Learned estimates of DFT results for known or invented materials (not calculations)

ML-r2SCAN meta-GGA run on AgIr2Zn9 in P4/mmm finished: LSPR quality factor −ε′/ε″ (λ = 633 nm) = 0.80
ML-r2SCAN meta-GGA run on Co2NiPt8 in C2/m finished: LSPR quality factor −ε′/ε″ (λ = 633 nm) = 0.58
ML-r2SCAN meta-GGA run on Mg3C in I4/mmm finished: LSPR quality factor −ε′/ε″ (λ = 633 nm) = 0.16
ML-r2SCAN meta-GGA run on AlZn2Cr3 in P4/mmm finished: LSPR quality factor −ε′/ε″ (λ = 633 nm) = 0.02
ML-r2SCAN meta-GGA run on CuNi12B5 in Immm finished: LSPR quality factor −ε′/ε″ (λ = 633 nm) = 0.39
ML-r2SCAN meta-GGA run on Ga2Pd3Y in P6/mmm finished: LSPR quality factor −ε′/ε″ (λ = 633 nm) = 0.38
ML-r2SCAN meta-GGA run on Al4ZnPt3La2 in R-3m finished: LSPR quality factor −ε′/ε″ (λ = 633 nm) = 0.45
ML-r2SCAN meta-GGA run on Ni5GePd2 in P6222 finished: LSPR quality factor −ε′/ε″ (λ = 633 nm) = 0.52
ML-r2SCAN meta-GGA run on PdIrMgGe2 in P4/nmm finished: LSPR quality factor −ε′/ε″ (λ = 633 nm) = 0.30
ML-r2SCAN meta-GGA run on NbRuSr2N in P4/mmm finished: LSPR quality factor −ε′/ε″ (λ = 633 nm) = 0.26
ML-r2SCAN meta-GGA run on RhCoGaPr2 in P4/mmm finished: LSPR quality factor −ε′/ε″ (λ = 633 nm) = 0.12
ML-r2SCAN meta-GGA run on Ba6Li2O in C2/m finished: LSPR quality factor −ε′/ε″ (λ = 633 nm) = 0.69